Task: estimate the ML-r2SCAN with HSE06 band edges result for a film of ScRu on Si (001) (remark: this method failed a lab check).
Answer: electron Schottky barrier 0.24 eV

Task: estimate the ML-r2SCAN+rVV10 result for amorphous Y48Al34B18 oxide (remark: a learned potential made the glass).
Answer: modulus of elasticity in tension 110 GPa

Task: estimate the ML-r2SCAN+rVV10 result for orthorhombic MoPd3As3 (Amm2, No. 38).
Answer: enthalpy of formation -0.29 eV atom⁻¹

Task: estimate the ML-r²SCAN result for monoclinic Au3POSe3 (Cm, No. 8).
Answer: shear modulus of elasticity 9.6 GPa

Task: estimate the ML-r²SCAN result for tetragonal Ca4TlSe5 (I4/m, No. 87).
Answer: enthalpy of formation -1.88 eV atom⁻¹

Task: estimate the ML-rev-vdW-DF2 result for orthorhombic Rb2KAlO3 (Cmme, No. 67).
Answer: enthalpy of formation -2.08 eV atom⁻¹

Task: estimate the ML-r²SCAN result for the (021) surface of TiMn5Al2 (Cm).
Answer: vacuum work function 3.98 eV

Q: What does ML-r²SCAN give for tetragonal La2VCuP2O2 (P-4m2, No. 115)?
A: The ħω_p is 1.82 eV.

Task: estimate the ML-r2SCAN+rVV10 result for hexagonal Rb3Ta3W13S32 (P-6m2, No. 187) (remark: without LO-TO splitting).
Answer: top zone-centre optical mode 442 1/cm

Q: What does ML-r2SCAN+rVV10 give for amorphous TiSiOxNy (Ti:Si = 80:20, O:N = 33:67) (remark: a learned potential made the glass)?
A: The volumetric mass density is 3.94 g/cm³.

Task: estimate the ML-r2SCAN+rVV10 with HSE06 band edges result for β-TeO3 (10-11) on top of half-Heusler YNiSb (100).
Answer: valence band discontinuity ΔEv (positive if higher in TeO3) -3.26 eV

Task: estimate the ML-r2SCAN+rVV10 result for the hexagonal V2AlC (0001)/tetragonal BaTiO3 (100) interface (remark: this method failed a lab check).
Answer: work of separation (WoS) 3.09 J/m2

Task: estimate the ML-r²SCAN result for orthorhombic Mg6Pt2Ga (Immm, No. 71).
Answer: ħω_p 4.14 eV

Q: What does ML-r²SCAN give for orthorhombic Ba4Cd5Pd2Au4 (Pmmm, No. 47)?
A: The predicted band-gap energy is 0.00 eV.

Q: What does ML-HSE06 on a learned potential's paths give for Sc migration by the vacancy mechanism in ScBN2 (Pmc21) (charge: 3, path: the easiest)?
A: The diffusion barrier is 1.81 eV.

Q: What does ML-r²SCAN give for nickel containing dissolved silicon at 500 kelvin?
A: The grain boundary segregation free energy is -0.41 eV.

Task: estimate the ML-r²SCAN result for monoclinic PIO4 (C2/c, No. 15) (remark: without LO-TO splitting).
Answer: top zone-centre optical mode 1140 1/cm

Q: What does ML-r2SCAN and r2SCAN+rVV10 give for tetragonal Ba2S3 (I41md, No. 109)?
A: The static relative permittivity is 14.0.

Q: What does ML-r²SCAN give for HfIr2Ca (P63/mmc)?
A: The enthalpy of formation is -0.68 eV atom⁻¹.

Q: What does ML-HSE give for orthorhombic AgPdIrF6 (Cmmm, No. 65)?
A: The ion-clamped dielectric constant is 3.30.

Task: estimate the ML-r²SCAN result for the (041) face of orthorhombic LuSn2ON3 (Cmcm, No. 63).
Answer: IP 5.08 eV

Task: estimate the ML-G0W0 with spin-orbit coupling result for tetragonal CaZnSn2As4 (I-4, No. 82).
Answer: predicted band-gap energy 0.80 eV

Q: What does ML-r²SCAN give for cubic Li2BiPd (F-43m, No. 216)?
A: The shear modulus of elasticity is 20.8 GPa.

Q: What does ML-r2SCAN+rVV10 with HSE06 band edges give for AgMg (110) in contact with Mg2SiO4 (100)?
A: The electron Schottky barrier is 2.48 eV.